Neural-network predictions for real and hypothetical materials

Ru₂Ag₁₅SrBa (P2₁/m)
functional: ML-r²SCAN
shear modulus G: 27.0 GPa

Fe₆₂Ti₂₀B₁₈ amorphous alloy (at.%)
functional: ML-r²SCAN
remark: a learned potential made the glass; the modulus is about 15% above a fully relaxed glass's
Young's modulus E: 154 GPa

MnWVTi (F4̄3m)
functional: ML-r²SCAN
estimated band-gap energy: 0.00 eV

Hf3Sc on amorphous ZrO2
functional: ML-r²SCAN
remark: a learned potential made the glass
unrelaxed W_sep: 4.57 J/m²

InZnCdLiTe₄ (I4̄)
functional: ML-r²SCAN
compression modulus: 35.3 GPa

amorphous Y90La10 oxide
functional: ML-r2SCAN+rVV10
remark: a learned potential made the glass
per-atom formation energy: -3.77 eV atom⁻¹

Mo₂La₅N₇ (P1̄), (001) surface, from the bulk band edges
functional: ML-r²SCAN
ionization energy: 2.63 eV

Mg3PdIn3 (P63/mmc)
functional: ML-r²SCAN
intrinsic resistivity at 300 K: 14.6 uOhm cm

a-(ZrO₂)₀.₆₁₇(CaO)₀.₃₁₉(Y₂O₃)₀.₀₆₄
functional: ML-r2SCAN+rVV10
remark: a learned potential made the glass
Young's modulus E: 113 GPa

Au₆Cu₅Mg (Immm)
functional: ML-r²SCAN
formation enthalpy: -0.14 eV atom⁻¹

a-(SnO₂)₀.₅₆(SiO₂)₀.₂₅(WO₃)₀.₁₉
functional: ML-r2SCAN+rVV10
remark: a learned potential made the glass
Young's modulus E: 79 GPa

calcium magnesium oxide (C2)
functional: ML-r2SCAN+rVV10
m_e*: 0.47 m₀

amorphous Ge46As14Te26Se14
functional: ML-r2SCAN with HSE06's shift
remark: a learned potential made the glass; this method failed a lab check
estimated Tauc bandgap E_g: 0.47 eV

In7AsP6 (I-4m2), neutral P vacancy, P-rich
functional: ML-r2SCAN+rVV10
formation energy: 2.85 eV

LiMgYAs₂ (P3m1)
functional: ML-r2SCAN+rVV10
formation enthalpy: -1.20 eV atom⁻¹

LaAl0.75In0.25O3/Ba0.5Sr0.5Zr0.75Sn0.25O3 on LaScO3(001)
functional: an ML model of a dielectric-dependent hybrid + spin-orbit coupling
remark: this method failed a lab check
band offset CBM(Ba₀.₅Sr₀.₅Zr₀.₇₅Sn₀.₂₅O₃) − CBM(LaAl₀.₇₅In₀.₂₅O₃): -0.43 eV

V₂BaOTe₂ (P4/mmm)
functional: ML-r²SCAN
shear modulus G: 35.0 GPa

amorphous SiO₂/HfO₂ with a mixed-oxide dipole layer (75% B, 25% Sc)
functional: ML-r²SCAN
remark: a learned potential made the glass; this method failed a lab check; the HfO2 is largely crystalline
threshold voltage shift: -0.187 V

C₁₀H₆CuN₄NiS₄ (P4₂/mmc)
functional: ML-r2SCAN+rVV10
m_e*: 13.9 m₀

PbMoF₆ (Fm3̄m)
functional: ML-r²SCAN
m_h: 4.4 m₀

Zn₆PtSr₂ (P3̄m1)
functional: ML-r²SCAN
intraband plasma frequency: 4.67 eV

TiSi(110) [Pnma]/Cu₂CdGeTe₄(001) [I4̄2m] interface
functional: ML-r2SCAN+rVV10 with HSE06 band edges
remark: this method failed a lab check
n-type Schottky barrier height: 0.23 eV

AsO(SbO4) (P4/n), interstitial H
functional: ML-r2SCAN+rVV10 with HSE06 band edges
remark: further charges may be stable
donor level (+1/0) above E_v: 3.43 eV

Sr₂ZnN₂(001) [I4/mmm]/Lu₂O₃(110) [Ia3̄]
functional: ML-r2SCAN+rVV10
remark: this method failed a lab check
W_sep: 1.45 J/m²